Machine-learning estimates, not calculations

{"compound": "ferroelectric orthorhombic hafnium oxide", "system": "tellurium–scandium complex (TeO–ScHf)", "method": "ML-estimated HSE06", "remark": "shallow levels aren't counted", "(+1/−1) CTL above the VBM [eV]": 2.25}